To the reader: each result here is what a machine-learned model estimates the named functional would give, not a calculation or measurement. Some random noise has been added.

For the E_b (positive = bound) for neutral defects of interstitial Sc complexed with a substitutional Ag atom in diamond cubic Si (#227), estimated HSE yields about 2.3 eV.
With the estimated r2SCAN+rVV10 functional, the impurity-modified work of separation for the W(110)/molybdenum disilicide-type WSi₂(110) junction incorporating 14.1 O atoms per square nanometre (remark: this method has passed no lab check, and failed one on pairs that react) works out to 2.2 J/m2.
When the Os/Si(001) heterointerface hosting interstitial N (remark: an idealized interface) is treated with estimated r²SCAN, the solute segregation energy (energy with the dopant at its preferred interface site less that with it in the semiconductor) is -2.3 eV.
For reference, the estimated r²SCAN interface segregation energy (lowest-energy interface site minus semiconductor bulk site) for NbS (relaxed from COD 1539266) on Si(001) with substitutional Mg at the interface (remark: an idealized interface) is -4.45 eV.
Next is N at an interstitial site at the interface of Ta (bcc) on Ge(111) (remark: an idealized interface), where estimated r²SCAN puts the segregation energy (final minus initial energy as the dopant leaves the semiconductor interior for the best interface site) at -5.68 eV.
The estimated HSE functional places the binding energy (energy released on pairing) for neutral pair from neutral constituents for a missing oxygen atom adjacent to the chromium interstitial in ceria (cerium(IV) oxide) at about 1.3 eV.
